All results below come from a machine-learned surrogate that estimates what the named method would give; none is a calculation or measurement. Some random noise has been added.

If you need the interfacial work of separation for the Pt3Sn(111)/InTaO4(010) (wolframite structure) boundary decorated with 0.40 ML of H (remark: not checked against measurements), estimated r2SCAN gives about 0.6 J/m².
The value we adopt for the estimated r2SCAN+rVV10 relaxed work of separation (cost per unit area of detaching the film, with the impurity on the more favourable face) of Cu(001) deposited over an amount of Mn equivalent to 0.44 ML on SiC(11-20) (4H structure) (remark: this method failed its lab check) is 3.2 J/m².
We consider Pb(001)/X2 oxyorthosilicate-type Y2SiO5(001) with O at 1.08 monolayer coverage between film and substrate (remark: not checked against measurements), for which the estimated r2SCAN separation energy per unit area (after relaxation, impurity kept on the side that minimizes the energy) is 0.69 J/m2.
The pair dissociation energy (energy needed to split the neutral pair into isolated neutral defects) for the nearest-neighbour pair of one Si atom in place of a host Se atom and one N atom in an interstitial position in ZnSe (F-43m), according to estimated HSE06, is 3.2 eV.
What does estimated HSE06 give for the pairwise binding energy of substitutional Ga on the Si site with substitutional Fe on the Si site as its nearest neighbour in SiGe (remark: all defects neutral)? about 0.28 eV.
[estimated HSE06] The interstitial detachment energy (cost of moving the added interstitial far from the cluster, all species neutral) for one Nb atom in an interstitial position held at the Bi2V cluster in Si (Fd-3m) is 2.41 eV.
Using estimated r2SCAN, we find that the separation energy per unit area (after relaxation, impurity kept on the side that minimizes the energy) for the Al(111)/tetragonal zirconia-type HfO2(001) interface after the addition of 9.4 atoms of B per square nanometre (remark: not checked against measurements) is 1.05 J/m².
For the neutral binding energy (referenced to the two isolated neutral defects, positive if pairing is favoured) of As occupying one O site directly beside the Zr-on-Sn substitution in litharge-type SnO, estimated HSE06 yields about 0.36 eV.
For reference, the estimated HSE06 pair binding energy (neutral charge states, negative if unbound) for a single Se atom replacing Ge as a nearest neighbour of Zn occupying one Ge site in germanium is 1.62 eV.
The bulk-to-interface transfer energy (dopant energy at the best interface site minus that in the semiconductor) obtained with estimated r2SCAN for substitutional In at the boundary between SiGe(110) and a film of LaGe (remark: an idealized interface) is -1.3 eV.
Method: estimated HSE06; property: neutral binding energy (referenced to the two isolated neutral defects, positive if pairing is favoured); structure: a pair of adjacent defects in SiGe (F-43m) comprising the C_i defect and the Ru-on-Si substitution; value: 1.27 eV.
